Estimates, from a fitted model

Columns: ML-estimated mean atomic volume [Å³/atom]; ML-estimated room-temperature thermal conductivity [W/(m K)]
Na6Cd15.68Hg0.32Au7 is 21.5, 42.3
KLaY6O11 is 15.08, 2.34
Cd3As4O12F2 is 12.70, 3.04
H11Cl8N is 14.98, 1.00
LiV3Cu4O12 is 11.68, 1.94
MgGaAg2 is 16.97, 77
Ti0.19CoH7.81C12N10 is 12.04, 3.28
Co3Ni2Te4 is 18.31, 9.2
Sr3Rh4Si13 is 17.24, 10.9
Rb2NaFeC6O6 is 16.05, 1.95
NaZnInSe3 is 26.7, 1.29
ReZn2TbO6 is 11.81, 2.44
SrSi2N2O2 is 12.65, 4.62
RbLi2Al2B3O9 is 11.64, 2.48
Yb4P7Ir8 is 15.86, 6.2
Cs2CaTe2(H2Se)2 is 28.3, 0.88